Estimated by a model fitted to DFT

## α-alumina, oxygen-chlorine pair (Oᵢ–Cl(O))
ML-hybrid DFT (HSE06) results
association energy for Cl(O)• + Oᵢ′′ ⇌ (Cl(O)–Oᵢ)′ (> 0 is attractive): 1.58 eV

## 4H-silicon carbide (P6₃mc), potassium-potassium pair (Kᵢ–K(C))
estimated hybrid DFT (HSE06) results
association energy for K(C)′ + Kᵢ• ⇌ (K(C)–Kᵢ)× (> 0 is attractive): 1.26 eV

## diamond cubic Si (Fd-3m), interstitial Fe next to interstitial H
ML-estimated hybrid DFT (HSE06) results
association energy for neutral pair from neutral constituents (> 0 is attractive): 1.61 eV

## ferroelectric orthorhombic hafnium oxide, tantalum-sodium pair (Ta(Hf)–Na(Hf))
surrogate hybrid DFT (HSE06) results
association energy for Fermi level at the host's own trapped hole's level (> 0 is attractive): 0.16 eV

## wurtzite gallium nitride (P6₃mc), lithium-bromine pair (Liᵢ–Br(N))
surrogate hybrid DFT (HSE06) results
association energy for Br(N)•• + Liᵢ• ⇌ (Br(N)–Liᵢ)••• (> 0 is attractive): -0.78 eV

## InGaZnO₄ (IGZO) (P2/m), silicon-germanium pair (Si(Ga)–Ge(Zn)), long-range-ordered alloy
estimated hybrid DFT (HSE06) results
association energy for Fermi level in the middle of the gap (> 0 is attractive): -0.62 eV

## zinc-blende SiGe (F-43m), iron-beryllium pair (Fe(Si)–Be(Ge)), long-range-ordered alloy
ML-estimated hybrid DFT (HSE06) results
association energy for neutral pair from neutral constituents (> 0 is attractive): 1.15 eV

## β-Si3N4 (P63/m), Hf on Si's site next to a vacancy of N
ML-predicted hybrid DFT (HSE06) results
association energy for Hf(Si)′ + V(N)′ ⇌ (Hf(Si)–V(N))′′ (> 0 is attractive): 2.43 eV

## monoclinic ZrO2 (P21/c), As on Zr's site next to interstitial H
ML-estimated hybrid DFT (HSE06) results
association energy for neutral pair from neutral constituents (> 0 is attractive): 2.94 eV

## β-gallium oxide, molybdenum-aluminum pair (Mo(Ga)–Al(Ga))
surrogate hybrid DFT (HSE06) results
association energy for Al(Ga)× + Mo(Ga)••• ⇌ (Al(Ga)–Mo(Ga))••• (> 0 is attractive): -0.08 eV

## α-quartz silica, oxygen-carbon pair (O(Si)–C(Si))
surrogate hybrid DFT (HSE06) results
association energy for C(Si)× + O(Si)× ⇌ (C(Si)–O(Si))× (> 0 is attractive): 1.07 eV